Al<sub>6</sub>Zn<sub>3</sub>Ga<sub>3</sub>Bi<sub>5</sub>Te<sub>15</sub>S<sub>9</sub> in P1 was studied in ML-r2SCAN and r2SCAN+rVV10, where its birefringence δ equals 0.297.

Within ML-r2SCAN and r2SCAN+rVV10, the calcium aluminum telluride CaAl<sub>2</sub>Te<sub>4</sub> in Cccm is found to have a birefringence δ of 0.330.

BaCu<sub>2</sub>TeS<sub>4</sub> in I222 was studied in ML-r2SCAN, of the electrons alone, at long wavelengths, where its birefringence δ equals 0.311.

Within ML-hybrid DFT (HSE06), BGaSb<sub>2</sub>Te<sub>8</sub> in P222 is found to have a birefringence δ of 0.776.

Ca<sub>6</sub>Zr<sub>3</sub>Sn<sub>2</sub>GeN<sub>12</sub> in P2/m was studied in ML-DFT (r2SCAN), where its birefringence δ equals 0.274.

Within ML-r2SCAN and HSE06, the gadolinium yttrium oxide Gd<sub>7</sub>YO<sub>12</sub> in I2<sub>1</sub>2<sub>1</sub>2<sub>1</sub> is found to have a birefringence δ of 0.000.

the barium cerium chromium sulfide Ba<sub>3</sub>CeCrS<sub>6</sub> in R-3c was studied in ML-r2SCAN and r2SCAN+rVV10, where its birefringence δ equals 0.204.

Within ML-hybrid DFT (HSE06), Ba<sub>2</sub>GeSe<sub>2</sub>S<sub>2</sub> in C2/m is found to have a birefringence δ of 0.093.